Every entry in this file is a machine-learned estimate of what the listed functional would return, not a calculated or measured result. Some random noise has been added.

ML-estimated r2SCAN+rVV10 puts the work of separation for the W (110)/molybdenum disilicide-type MoSi2 (101) junction incorporating 3.7 O atoms per square nanometre (remark: this method has passed no lab check, and failed one on pairs that react) at 3.27 J m⁻².
For the Fe (110)/delafossite-type PdCoO2 (01-12) interface after the addition of 8.1e14 atoms/cm² of Si (remark: this method has passed no lab check, and failed one on pairs that react), we find the ML-estimated r2SCAN+rVV10 film-substrate work of separation (including relaxation, with the impurity remaining on the surface where it is more stable) to be 2.5 J m⁻².
Estimated relaxed work of adhesion for Ag (111)/rock salt-type TiN (110) with N at a coverage of 0.55 ML between film and substrate (remark: not checked against measurements) (ML-estimated r²SCAN): about 0.8 J m⁻².
For the relaxed separation energy per unit area of Pt (111) on B-terminated aluminium diboride-type TiB2 (0001) with N at an areal density of 7.2 nm^-2 trapped beneath the film (remark: this method has passed no lab check, and failed one on pairs that react), ML-estimated r2SCAN+rVV10 yields about 2.9 J m⁻².
For the interface between Ti (0001) and fluorite-type CaF2 (111) containing 1.3e15 N atoms per square centimetre (remark: this method failed a lab check: a work of adhesion's change between two substrates), the ML-estimated r2SCAN+rVV10 relaxed interfacial work of separation is 0.3 J m⁻².
For rock salt-type ZrC (001) coated with Al3Sc (111), with a sheet density of 1.2e15 N atoms per cm² at the boundary (remark: not checked against measurements), the interfacial work of separation (both surfaces relaxed, impurity retained by the one that binds it more strongly) expected from ML-estimated r²SCAN is 0.5 J m⁻².
The entry for the Li (110)-on-TaN-terminated ε-Fe2N-type Ta2N (-12-11) interface carrying a sheet density of 3.9e14 S atoms per cm² (remark: this method has passed no lab check, and failed one on pairs that react) records the ML-estimated r2SCAN+rVV10 impurity-modified work of separation as 1.7 J m⁻².
The ML-estimated r²SCAN value of the work of separation for a layer of Ag (001) on a substrate of fluorite-type CdF2 (111) with 14.0 Ti atoms per square nanometre sandwiched between them (remark: not checked against measurements) is 1.6 J m⁻².
Applied to Zr (0001)/rhombohedral trifluoride-type AlF3 (11-20) with 7.7e14 atoms/cm² of Mg between film and substrate (remark: not checked against measurements), ML-estimated r²SCAN gives the separation energy per unit area (after relaxation, impurity kept on the side that minimizes the energy) as about 0.9 J m⁻².
The short answer is that the ML-estimated r²SCAN relaxed work of adhesion for the interface between Ni (001) and N-terminated TaN (11-21) (ε-TaN type) containing an amount of B equivalent to 0.47 ML (remark: not checked against measurements) is 2.63 J m⁻².
The short answer is that the ML-estimated r2SCAN+rVV10 relaxed work of separation (cost per unit area of detaching the film, with the impurity on the more favourable face) for Ir (001) on rock salt-type LiF (110) with 9.0 atoms/nm² of Cr between them (remark: this method failed a lab check: a work of adhesion's change between two substrates) is 1.73 J m⁻².
For the Ag (111)/SiO2 (001) (α-cristobalite type) interface with 1 ML of S (remark: this method failed a lab check: a work of adhesion's change between two substrates), ML-estimated r2SCAN+rVV10 gives the work of separation (relaxed separated slabs minus the joined interface, per unit area, with the impurity on its preferred side) as 0.8 J m⁻².
This section concerns the interface between CoAl (110) and Co-terminated FeSi-type CoSi (111) containing 6.0e14 atoms/cm² of F (remark: this method has passed no lab check, and failed one on pairs that react), whose relaxed separation energy per unit area in ML-estimated r2SCAN+rVV10 is 1.2 J m⁻².
The relaxed work of separation (cost per unit area of detaching the film, with the impurity on the more favourable face) obtained with ML-estimated r2SCAN+rVV10 for Sb (0001)/ζ-Fe2N-type W2C (111) with S at a dose of 8.2e14 cm^-2 between film and substrate (remark: this method has passed no lab check, and failed one on pairs that react) is 0.41 J m⁻².
The ML-estimated r²SCAN prediction for the separation energy per unit area (after relaxation, impurity kept on the side that minimizes the energy) of Ru (0001) on rutile-type RuO2 (110) with Mn impurities at 5.1e14 cm⁻² trapped beneath the film (remark: not checked against measurements) is 3.1 J m⁻².
The ML-estimated r2SCAN+rVV10 result for the impurity-modified work of separation of the Nb (110)/CrB-type NbB (111) stack with 5.7 atoms of O per square nanometre between the layers (remark: this method has passed no lab check, and failed one on pairs that react) is 3.63 J m⁻².
Estimated work of separation (relaxed separated slabs minus the joined interface, per unit area, with the impurity on its preferred side) for the NiAl (110)-on-rutile-type MgF2 (100) interface carrying Si at a dose of 7.9e14 cm^-2 (remark: not checked against measurements) (ML-estimated r²SCAN): 0.1 J m⁻².
Entry for a film of In (101) on rock salt-type ZrC (001) with F at 1.08 monolayer coverage at the interface (remark: not checked against measurements): ML-estimated r²SCAN work of separation (relaxed, with the impurity staying on whichever surface gives the lower energy) = 1.2 J m⁻².
